Estimates, from a fitted model

# ML-estimated forbidden gap [eV]; ML-estimated formation enthalpy [eV/at.]; ML-estimated volume per atom [Å³]; ML-estimated highest Γ-point phonon frequency [cm^-1]; ML-estimated compression modulus [gigapascals]
C₀.₉₅Ge₀.₀₅: 4.34 0.10 6.78 1371 330
Cs1.98Rb0.02Hg3I8: 2.54 -0.77 45.5 187 11
YAgHf₀.₀₈Zr₀.₉₂S₄: 1.81 -1.7 22.9 365 71
CsSbP₂Se₆: 2.10 -0.46 29.4 448 18
SrFeSe₂O₆: 2.65 -1.7 14.71 845 51
SnNb₂S₆: 0.99 -0.9 21.1 438 49
Hg₃PSe₄I: 2.21 -0.23 28.4 423 27
CsBBr₄O₁₂: 4.96 -0.45 16.39 1065 17
Zr₀.₉₉Cu₀.₀₁O₂: 5.28 -3.8 11.36 739 180
Sn₂SeO: 0.87 -0.9 22.5 436 34
Sr₀.₈₇₉₃Ba₀.₀₉₇₇Al₀.₀₄₃Si₀.₉₈O₃: 6.86 -3.4 14.32 1071 90
OsBe₂S₆: 1.24 -0.66 17.31 584 55
YNaRb₂Cl₆: 6.77 -2.5 29.7 287 20
K2Sr0.03Ba0.97P2S6: 4.06 -1.3 26.6 581 21
H₂Pb₆S₁₃: 1.54 -0.29 23.1 1304 28
Si0.92Bi0.08C: 1.93 -0.19 11.08 905 200
cubic Cd₀.₆Zn₀.₄Te₂ [Pa-3, cubic]: 1.06 -0.33 29.3 181 45
PtBr₂: 1.87 -0.32 27.1 252 19
LiGa0.8Fe0.2O2: 3.43 -2.2 10.26 719 110
orthorhombic TiRb₂TeO₆ [Pnn2, orthorhombic]: 3.22 -2.2 14.95 825 80
Mg₀.₉Ca₀.₁S: 4.86 -1.8 18.26 344 73
Ag₀.₄Li₁.₆Se: 2.89 -1.2 19.15 353 39
Fe₂K₆SeI₄O₁₆: 2.38 -1.3 16.82 788 44
FePSe: 0.29 -0.43 14.65 457 130
Bi₂NiInO₆: 1.81 -1.4 12.98 619 120
MoSe0.15S0.85O: 1.72 -1.4 14.95 673 80
NiI0.02Br1.98: 2.86 -0.71 24.5 266 20
BaSc3Cr4O12 [C2/c]: 2.53 -3.1 10.98 720 190
Sc₃Si₅N₉O: 3.97 -1.7 10.97 1053 190
BaH₁.₈F₀.₂: 3.35 -0.9 18.78 1027 32
ordered Cs₂.₂₅Na₀.₇₅Bi: 0.34 -0.51 45.7 168 13
AlSe₃NCl₄O₈: 3.95 -0.9 19.19 1347 15